Approximate values from a learned model for possibly hypothetical materials.

With ML-r²SCAN+rVV10, we obtain for AtBiTe (P3m1, #156) a hole DOS effective mass of 1.17 m_e.

Calculations on O$_8$Sc$_3$Sn (C2/m, #12) with ML-r²SCAN+U yield a hole DOS effective mass of 3.68 m_e.

Calculations on Li$_4$O$_4$Zr (Cmcm, #63) with ML-r2SCAN meta-GGA yield a hole DOS effective mass of 5.0 m_e.

With ML-r²SCAN+rVV10, we obtain for N$_2$S$_2$Te (C2/m, #12) a hole DOS effective mass of 3.19 m_e.

With ML-r2SCAN meta-GGA, we obtain for Dy$_3$Ge$_2$I$_5$O$_6$ (C2/m, #12) a hole DOS effective mass of 2.50 m_e.

With ML-r²SCAN+U, we obtain for Mn$_3$Nb$_4$O$_{12}$Y (R$\bar{3}$, #148) a hole DOS effective mass of 6.6 m_e.

Calculations on BiRbTe$_3$Zn (Cmcm, #63) with ML-r²SCAN+rVV10 yield a hole DOS effective mass of 1.20 m_e.

With ML-r2SCAN meta-GGA, we obtain for H$_9$KLiRe (P321, #150) a hole DOS effective mass of 11.6 m_e.